Estimates for ideal, clean interfaces

| formula | functional | remark | work of separation [J m-2] |
|---|---|---|---|
| Fe$_{3}$Al$_{2}$Si$_{4}$(021) [Cmcm] grown on ZrGe$_{2}$(010) [Cmcm] | estimated r2SCAN+rVV10 | - | 3.13 |
| Ru$_{2}$Si(001) [Pnma] grown on TaN(10$\bar{1}$0) [P$\bar{6}$2m] | estimated r2SCAN+rVV10 | - | 4.39 |
| film of NbPd3(112) on LiCoO2(10-14) | estimated r2SCAN+rVV10 | this method failed a lab check: work of separation | 2.47 |
| Nd(0001) [P6$_{3}$/mmc] grown on V$_{2}$B$_{3}$(111) [Cmcm] | estimated r2SCAN+rVV10 | - | 3.17 |
| Ir$_{3}$Si(001) [I4/mcm] grown on ZrTe(10$\bar{1}$0) [P$\bar{6}$m2] | estimated r2SCAN+rVV10 | - | 2.24 |
| SrSn(111) [Cmcm] grown on Ba$_{3}$SnO(110) [Pm$\bar{3}$m] | estimated r2SCAN+rVV10 | - | 0.67 |
| VNi$_{3}$(112) [I4/mmm] grown on PtO$_{2}$(100) [Pnnm] | estimated r2SCAN+rVV10 | this method failed a lab check: work of separation | 4.17 |
| Cs(100) [Im$\bar{3}$m] grown on Rb$_{2}$CaH$_{4}$(001) [I4/mmm] | estimated r2SCAN+rVV10 | this method failed a lab check: work of separation | 0.16 |